Estimates for ideal, clean interfaces

estimated r2SCAN+rVV10 run on TiN(100) grown on Cu2MgSiS4(010) (remark: this method failed a lab check: work of separation) finished: work of interfacial separation = 0.66 J/m^2
estimated r2SCAN+rVV10 run on V3B2(100) grown on YCuO2(11-22) (remark: this method failed a lab check: work of separation) finished: work of interfacial separation = 2.6 J/m^2
estimated r2SCAN+rVV10 run on DyH2(110) grown on NbGa3(001) finished: work of interfacial separation = 1.93 J/m^2
estimated r2SCAN+rVV10 run on Co2FeAl(110) grown on SrHfO3(010) (remark: this method failed a lab check: work of separation) finished: work of interfacial separation = 1.29 J/m^2
estimated r2SCAN+rVV10 run on Ni3Si(100) grown on TiRe(110) finished: work of interfacial separation = 5.9 J/m^2
estimated r2SCAN+rVV10 run on Ta2B(001) grown on LaAsTe(001) (remark: this method failed a lab check: work of separation) finished: work of interfacial separation = 2.14 J/m^2
estimated r2SCAN+rVV10 run on Pm-3m YZn(100) on P-4m2 InGaP2(001) [zincblende (100)] (remark: this method failed a lab check: work of separation) finished: work of interfacial separation = 2.72 J/m^2
estimated r2SCAN+rVV10 run on Ta2AlC(0001) grown on WC(11-20) finished: work of interfacial separation = 5.22 J/m^2
estimated r2SCAN+rVV10 run on CoSi2(111) grown on BeO2H2(001) (remark: this method failed a lab check: work of separation) finished: work of interfacial separation = 0.48 J/m^2
estimated r2SCAN+rVV10 run on TiAl3(101) grown on CaH2(001) (remark: this method failed a lab check: work of separation) finished: work of interfacial separation = 1.2 J/m^2
estimated r2SCAN+rVV10 run on CoB(110) grown on ZrS2(0001) (remark: this method failed a lab check: work of separation) finished: work of interfacial separation = 1.1 J/m^2
estimated r2SCAN+rVV10 run on Ni(110) grown on PtGe(001) finished: work of interfacial separation = 3.39 J/m^2